# Predictions of a model fitted to DFT for possibly hypothetical materials (not calculations)

Calculations on a Tm dopant on a Sc site (Tm<sub>Sc</sub>) in cubic Sc<sub>2</sub>Si<sub>2</sub>O<sub>7</sub> [Fd-3m] with ML-HSE06 (remark: further charges may be stable; 4f levels left out) yield a (+/0) charge transition level above the VBM of 0.47 eV. Calculations on a Cl dopant on an O site (Cl<sub>O</sub>) in orthorhombic Y<sub>3</sub>AlO<sub>6</sub> [Cmc2<sub>1</sub>] with ML-HSE06 (remark: further charges may be stable) yield a (+/0) charge transition level above the VBM of 5.23 eV. With ML-r²SCAN+rVV10 with HSE06 band edges, we obtain for a F dopant on a Te site (F<sub>Te</sub>) in monoclinic InAlTe<sub>3</sub> [Cc] (remark: further charges may be stable) a (+/0) charge transition level above the VBM of 0.65 eV. Calculations on a Co dopant on a Zn site (Co<sub>Zn</sub>) in rhombohedral ZnTiO<sub>3</sub> [R3c] with ML-r²SCAN with HSE06 band edges (remark: further charges may be stable) yield a (+/0) charge transition level above the VBM of 1.97 eV. With ML-HSE06, we obtain for Al on Zn's site in Y2ZnSe4 [Fd-3m] (remark: further charges may be stable) a (+/0) charge transition level above the VBM of 1.27 eV. With ML-DD-RSH-CAM, we obtain for a P dopant on a Ge site (P<sub>Ge</sub>) in orthorhombic Rb<sub>3</sub>AuGe<sub>4</sub> [Pmmn] (remark: further charges may be stable) a (+/0) charge transition level above the VBM of 1.45 eV. With ML-DD-RSH-CAM, we obtain for a Fe dopant on a Zn site (Fe<sub>Zn</sub>) in hexagonal BaZn(BO<sub>3</sub>)F [P-6] (remark: further charges may be stable) a (+/0) charge transition level above the VBM of 4.49 eV. With ML-DD-RSH-CAM, we obtain for Sm on Ge's site in TiPtGe [F-43m] (remark: further charges may be stable; 4f levels left out) a (+/0) charge transition level above the VBM of 0.06 eV. With ML-HSE06, we obtain for a H interstitial (H<sub>i</sub>) in rhombohedral InGaO<sub>3</sub> [R-3] (remark: further charges may be stable) a (+/0) charge transition level above the VBM of 3.42 eV. With ML-HSE06, we obtain for an O antisite on the Mo site (O<sub>Mo</sub>) in monoclinic SnMo<sub>2</sub>O<sub>8</sub> [P2<sub>1</sub>/c] (remark: further charges may be stable) a (+/0) charge transition level above the VBM of 1.75 eV. Calculations on a Ba dopant on a Cs site (Ba<sub>Cs</sub>) in tetragonal CsAs<sub>4</sub>F<sub>13</sub> [I-4] with ML-r²SCAN with HSE06 band edges (remark: further charges may be stable) yield a (+/0) charge transition level above the VBM of 4.70 eV. Calculations on a Sb antisite on the Ba site (Sb<sub>Ba</sub>) in rhombohedral BaSb<sub>2</sub>B<sub>2</sub>O<sub>7</sub> [R32] with ML-HSE06 (remark: further charges may be stable) yield a (+/0) charge transition level above the VBM of 2.56 eV.